Predictions of a model fitted to DFT (not first-principles results)

When PbTiO3/LaSc0.75Lu0.25O3 on KTaO3(001) is calculated with an ML model of a dielectric-dependent hybrid+SOC (remark: this method failed a lab check), the valence band lineup (PbTiO3 measured from LaSc0.75Lu0.25O3) is 0.79 eV.
When LaAl0.25Y0.75O3/LaSc0.25In0.75O3 on BaSnO3(001) is calculated with an ML model of a dielectric-dependent hybrid+SOC (remark: this method failed a lab check), the valence band lineup (LaAl0.25Y0.75O3 measured from LaSc0.25In0.75O3) is -0.09 eV.
When the NaSbO3–KTaxNb1−xO3 (x = 0.75) heterointerface grown on Ca0.5Pb0.5TiO3(001) is calculated with an ML model of a dielectric-dependent hybrid+SOC (remark: this method failed a lab check), the valence band lineup (NaSbO3 measured from KTa0.75Nb0.25O3) is -0.62 eV.
When the β-Al0.25In0.5Ga1.25O3–β-(AlxGa1−x)2O3 (x = 0.375) heterointerface grown on β-Ga2O3(−201) is calculated with an ML model of a dielectric-dependent hybrid+SOC (remark: this method failed a lab check), the valence band lineup (β-Al0.25In0.5Ga1.25O3 measured from β-Al0.75Ga1.25O3) is 0.47 eV.
When the LaScO3–Ba0.5Pb0.5Sn0.25Ti0.75O3 heterointerface grown on BaZrO3(001) is calculated with an ML model of a dielectric-dependent hybrid+SOC (remark: this method failed a lab check), the valence band lineup (LaScO3 measured from Ba0.5Pb0.5Sn0.25Ti0.75O3) is -0.46 eV.
We ran an ML model of a dielectric-dependent hybrid+SOC on the β-(AlxGa1−x)2O3 (x = 0.25)–β-Al0.75In0.5Ga0.75O3 heterointerface grown on β-Al1.5In0.5O3(−201) (remark: this method failed a lab check) and found that its valence band lineup (β-Al0.5Ga1.5O3 measured from β-Al0.75In0.5Ga0.75O3) is -0.31 eV.
We ran an ML model of a dielectric-dependent hybrid+SOC on the SrSnO3–Ba0.5Pb0.5Hf0.75Sn0.25O3 heterointerface grown on SrZrO3(001) (remark: this method failed a lab check) and found that its valence band lineup (SrSnO3 measured from Ba0.5Pb0.5Hf0.75Sn0.25O3) is -0.86 eV.
We ran an ML model of a dielectric-dependent hybrid+SOC on the β-Al1.5In0.25Ga0.25O3–β-(AlxGa1−x)2O3 (x = 0.375) heterointerface grown on β-Al2O3(010) (remark: this method failed a lab check) and found that its valence band lineup (β-Al1.5In0.25Ga0.25O3 measured from β-Al0.75Ga1.25O3) is -0.19 eV.
When the PbZrxSn1−xO3 (x = 0.25)–BaHfxSn1−xO3 (x = 0.75) heterointerface grown on BaHf0.75Ti0.25O3(001) is calculated with an ML model of a dielectric-dependent hybrid+SOC (remark: this method failed a lab check), the valence band lineup (PbZr0.25Sn0.75O3 measured from BaHf0.75Sn0.25O3) is 0.92 eV.
When the LaScO3–La0.5Bi0.5Sc0.5In0.5O3 heterointerface grown on KNbO3(001) is calculated with an ML model of a dielectric-dependent hybrid+SOC (remark: this method failed a lab check), the valence band lineup (LaScO3 measured from La0.5Bi0.5Sc0.5In0.5O3) is -0.83 eV.
We ran an ML model of a dielectric-dependent hybrid+SOC on BiIn0.75Lu0.25O3/NaSbO3 on NdGaO3(001) (remark: this method failed a lab check) and found that its valence band lineup (BiIn0.75Lu0.25O3 measured from NaSbO3) is 1.88 eV.
We ran an ML model of a dielectric-dependent hybrid+SOC on the PbTiO3–PbTixGe1−xO3 (x = 0.25) heterointerface grown on K0.5Na0.5Ta0.75Nb0.25O3(001) (remark: this method failed a lab check) and found that its valence band lineup (PbTiO3 measured from PbTi0.25Ge0.75O3) is 0.18 eV.